Estimates, from a fitted model

compound | ML-estimated static dielectric constant
Sc$_{0.6}$Bi$_{0.4}$Mn$_{2}$TaO$_{6}$ (R3, rhombohedral) 36.0
Tl$_{2}$Sb$_{2}$C$_{3}$O$_{11}$ 10.7
LuBiS$_{2}$O 70
Li$_{2}$Mg$_{2}$Si$_{2}$O$_{7}$ 7.2
P-421m Sr2Ti2BeO7 40.4
Sr$_{2}$YNb$_{0.94}$As$_{0.06}$Ce$_{0.016}$O$_{6.032}$ 27.5
Pb$_{0.85}$Ba$_{0.15}$F$_{2}$ 28.4
Sr$_{3}$Ta$_{2}$ZnO$_{9}$ (P$\bar{3}$m1, trigonal) 33.1
R-3c BaMnS3 16.0
Y$_{0.17}$Al$_{0.83}$N 13.0
CaScGaGeO6 12.7
CaNb$_{2}$Cu$_{3}$S$_{9}$ 11.4
La$_{5}$P$_{2}$ClO$_{10}$ 14.0
Al$_{0.9}$Ga$_{0.1}$N 9.3
Fe$_{1.3}$Cr$_{0.7}$O$_{3}$ 17.3
Sr$_{2}$CdGe$_{2}$O$_{7}$ 9.6
Co3S4O10Cl2 6.3
Ca$_{0.9}$Pb$_{0.1}$Co$_{0.92}$Al$_{0.16}$Si$_{1.92}$O$_{6}$ 8.7
Cr$_{2}$MnFeO$_{6}$ (P2$_{1}$/c, monoclinic) 18.5
Ba$_{5}$P$_{2}$Ta$_{2}$O$_{15}$ 14.4
SiZn$_{2}$ 20.3
BaYb$_{4}$Eu$_{2}$Si$_{3}$O$_{16}$ 14.5
Al$_{6}$Tl$_{4}$Te$_{15}$ 21.9
K$_{5}$Er$_{4}$Be$_{4}$Bi$_{3}$O$_{17}$ 19.7
Zn4B6S13 8.5
Ba$_{2}$Sr$_{2}$Sb$_{2}$O 22.9
SrS2FeO6 8.1
TeMo$_{2}$S$_{6}$ 12.8
Ca3MgNb2O9 26.6
Ca$_{2}$CuGe$_{2}$O$_{7}$ 11.5
Sb$_{3}$Cl$_{2}$ 38.6
YbNbTiO$_{6}$ 27.2